Approximate values from a learned model for known or invented materials:

formula, symmetry, theory, remark, result
La4AgIn12, "Im-3m, no. 229", ML-r²SCAN, -, plasma frequency 3.60 eV
amorphous Si61Au20La19 oxide, -, ML-r2SCAN+rVV10, a learned potential made the glass, density 4.33 g/cm³